Values estimated by a neural network for real and hypothetical materials.

Q: What does ML-HSE06 give for a Mg substitutional on Cu (Mg_Cu) in monoclinic Cu2S3SiTeZn [Cm, no. 8] (remark: further charges may be stable)?
A: The (+1/0) defect level above the top of the valence band is 1.8 eV.

Task: estimate the ML-HSE06 result for an Er substitutional on Zn (Er_Zn) in cubic AlLiS4Zn2 [I-43m, no. 217] (remark: further charges may be stable; 4f levels left out).
Answer: (+1/0) defect level above the top of the valence band 3.8 eV

Q: What does ML-HSE06 give for a Mn monovacancy (v_Mn) in orthorhombic Mn3Se4V [Cmm2, no. 35] (remark: further charges may be stable)?
A: The (+1/0) defect level above the top of the valence band is 0.0 eV.

Task: estimate the ML-HSE06 result for an O interstitial (O_i) in tetragonal MgMoO4 [I4_1/a, no. 88] (remark: further charges may be stable).
Answer: (+1/0) defect level above the top of the valence band 1.4 eV